Surrogate-model predictions

{"compound": "CaTi2O4 (001) on Ru (10-10)", "method": "ML-r2SCAN+rVV10", "ideal work of separation (W_sep) [J/m^2]": 2.54}
{"compound": "MnSb (10-10) on Li (111)", "method": "ML-r2SCAN+rVV10", "ideal work of separation (W_sep) [J/m^2]": 1.81}
{"compound": "CaI2 (0001) on InSb (111)B", "method": "ML-r2SCAN+rVV10", "ideal work of separation (W_sep) [J/m^2]": 0.16}
{"compound": "CoGa (110) on ZnTe (110)", "method": "ML-r2SCAN+rVV10", "remark": "this method failed a lab check: work of separation", "ideal work of separation (W_sep) [J/m^2]": 1.02}
{"compound": "CuCl (100) on CaMoO4 (001)", "method": "ML-r2SCAN+rVV10", "ideal work of separation (W_sep) [J/m^2]": 0.62}
{"compound": "Ag2SO4 (001) on Rb2HgO2 (001)", "method": "ML-r2SCAN+rVV10", "ideal work of separation (W_sep) [J/m^2]": 0.4}
{"compound": "YSb (100) on LaPb3 (100)", "method": "ML-r2SCAN+rVV10", "ideal work of separation (W_sep) [J/m^2]": 0.97}
{"compound": "Al5C3N (0001) on RbF (100)", "method": "ML-r2SCAN+rVV10", "ideal work of separation (W_sep) [J/m^2]": 0.6}
{"compound": "Fm-3m Rh(100) on P4/mmm Sr2Nb5O9(001)", "method": "ML-r2SCAN+rVV10", "ideal work of separation (W_sep) [J/m^2]": 2.35}
{"compound": "InS (100) on MgAl2O4 (100)", "method": "ML-r2SCAN+rVV10", "ideal work of separation (W_sep) [J/m^2]": 1.13}
{"compound": "RuAl (110) on TlBiTe2 (01-12)", "method": "ML-r2SCAN+rVV10", "remark": "this method failed a lab check: work of separation", "ideal work of separation (W_sep) [J/m^2]": 1.69}
{"compound": "Co2AlSi2 (0001) on LaSn3 (100)", "method": "ML-r2SCAN+rVV10", "ideal work of separation (W_sep) [J/m^2]": 2.08}
{"compound": "Ir (111) on Y4C5 (100)", "method": "ML-r2SCAN+rVV10", "ideal work of separation (W_sep) [J/m^2]": 2.91}
{"compound": "PdGa (111) on SrNiF6 (11-20)", "method": "ML-r2SCAN+rVV10", "remark": "this method failed a lab check: work of separation", "ideal work of separation (W_sep) [J/m^2]": 2.22}
{"compound": "P63/mmc Ti2InN(0001) on Pm-3m ScF3(110)", "method": "ML-r2SCAN+rVV10", "remark": "this method failed a lab check: work of separation", "ideal work of separation (W_sep) [J/m^2]": 1.2}
{"compound": "Au(111) on ZrO2-ended BaZrO3(001) (cubic perovskite structure)", "method": "ML-r2SCAN+rVV10", "remark": "this method failed a lab check: a work of adhesion's change between two substrates", "separation work [J/m^2]": 0.89}
{"compound": "CoGa (110) on Ag2BaSnS4 (100)", "method": "ML-r2SCAN+rVV10", "remark": "this method failed a lab check: work of separation", "ideal work of separation (W_sep) [J/m^2]": 1.23}
{"compound": "Nb2GaC (0001) on trigonal SiO2 (10-10)", "method": "ML-r2SCAN+rVV10", "remark": "this method failed a lab check: work of separation", "ideal work of separation (W_sep) [J/m^2]": 3.47}
{"compound": "Pd3S (110) on Re (0001)", "method": "ML-r2SCAN+rVV10", "ideal work of separation (W_sep) [J/m^2]": 3.48}
{"compound": "Ti3B4 (001) on TiSi2 (010) [Cmcm]", "method": "ML-r2SCAN+rVV10", "ideal work of separation (W_sep) [J/m^2]": 3.43}
{"compound": "AgAlTe2 (110) on Rb2ZnCl4 (010)", "method": "ML-r2SCAN+rVV10", "ideal work of separation (W_sep) [J/m^2]": 0.39}
{"compound": "LaSn3 (110) on CdO (100)", "method": "ML-r2SCAN+rVV10", "remark": "this method failed a lab check: work of separation", "ideal work of separation (W_sep) [J/m^2]": 1.37}
{"compound": "HoHg (100) on AgBr (100)", "method": "ML-r2SCAN+rVV10", "remark": "this method failed a lab check: work of separation", "ideal work of separation (W_sep) [J/m^2]": 2.18}
{"compound": "Sn (110) on LiO (0001)", "method": "ML-r2SCAN+rVV10", "remark": "this method failed a lab check: work of separation", "ideal work of separation (W_sep) [J/m^2]": 0.71}